ML estimates:

Compound; Method; Unrelaxed work of separation [J/m²]
1L-WSi2N4 in contact with tantalum disulfide; ML-r2SCAN+rVV10; 0.33
1L-h-BN in contact with titanium(11-20); ML-r2SCAN+rVV10; 1.41
monolayer ZrSe2 on IrTe2; ML-r2SCAN+rVV10; 0.30
1L-α-In2Se3 (tetrahedral indium down) in contact with tungsten(110); ML-r2SCAN+rVV10; 5.14
monolayer PbI2 on Pt(111); ML-r2SCAN+rVV10; 0.57
monolayer SnS2 on Mg(0001); ML-r2SCAN+rVV10; 7.94
1L-GeSe in contact with zirconium carbide (100); ML-r2SCAN+rVV10; 1.03
1L-BiOI in contact with antimony(0001); ML-r2SCAN+rVV10; 0.23
1L-Bi2Se3 in contact with zirconium silicon sulfide; ML-r2SCAN+rVV10; 0.30
1L-Sb2Te3 in contact with nickel monoaluminide (110); ML-r2SCAN+rVV10; 1.02
monolayer ZrSe2 on V(110); ML-r2SCAN+rVV10; 2.50
1L-ZrSe3 in contact with cobalt(10-10); ML-r2SCAN+rVV10; 2.29
1L-PtTe2 in contact with gold(100); ML-r2SCAN+rVV10; 1.06
1L-GaTe in contact with tantalum carbide (100); ML-r2SCAN+rVV10; 0.56
monolayer ZrSe3 on Ir(111); ML-r2SCAN+rVV10; 1.94
1L-WSi2N4 in contact with palladium ditelluride; ML-r2SCAN+rVV10; 0.27
1L-HfSe2 in contact with iridium(111); ML-r2SCAN+rVV10; 1.15
1L-arsenene in contact with molybdenum(110); ML-r2SCAN+rVV10; 2.06
monolayer BiOI on Os(0001); ML-r2SCAN+rVV10; 0.67
1L-PtTe2 in contact with purple plague (111); ML-r2SCAN+rVV10; 0.92
1L-GaTe in contact with platinum ditelluride; ML-r2SCAN+rVV10; 0.24
1L-MoTe2 in contact with niobium diselenide; ML-r2SCAN+rVV10; 0.35
1L-SnSe2 in contact with niobium nitride (100); ML-r2SCAN+rVV10; 2.34
1L-Bi2Se3 in contact with gold(111); ML-r2SCAN+rVV10; 0.64